Estimated by a model fitted to DFT

In(101) on NaCl(110) (rock salt structure) | estimated r2SCAN+rVV10 (remark: this method failed a lab check: a work of adhesion's change between two substrates) | interface separation energy: 0.3 J/m2
R-3m MgB9N(0001) on P-3m1 SrMg2Sb2(0001) | estimated r2SCAN+rVV10 | work of separation per unit area: 0.9 J/m2
orthorhombic CaTi₂O₄(021)/tetragonal MgF₂(101) interface | estimated r2SCAN+rVV10 (remark: this method failed a lab check: work of separation) | work of separation per unit area: 1.1 J/m2
hexagonal V₂AlC(0001)/cubic KMgF₃(110) interface | estimated r2SCAN+rVV10 (remark: this method failed a lab check: work of separation) | work of separation per unit area: 0.9 J/m2
TaN(101̄1) (P6̄2m)/tetragonal Ta₅Si₃(101) interface | estimated r2SCAN+rVV10 | work of separation per unit area: 3.7 J/m2
P63/mmc Sr(10-10) on Im-3m V(100) | estimated r2SCAN+rVV10 | work of separation per unit area: 1.5 J/m2
cubic VN(100)/full-Heusler Co₂MnSn(110) interface | estimated r2SCAN+rVV10 | work of separation per unit area: 2.7 J/m2
rhombohedral SrSn₂As₂(0001)/cubic ZrO₂(111) interface | estimated r2SCAN+rVV10 (remark: this method failed a lab check: work of separation) | work of separation per unit area: 0.3 J/m2
Fd-3m LaNi2(110) on Pnma Nb2C(100) | estimated r2SCAN+rVV10 | work of separation per unit area: 3.4 J/m2
monoclinic TiO(001)/hexagonal LiPd(0001) interface | estimated r2SCAN+rVV10 | work of separation per unit area: 2.6 J/m2
bct In(110)/trigonal Sc₂C(0001) interface | estimated r2SCAN+rVV10 | work of separation per unit area: 2.3 J/m2
delafossite PtCoO₂(011̄2)/fcc Cu(100) interface | estimated r2SCAN+rVV10 | work of separation per unit area: 2.5 J/m2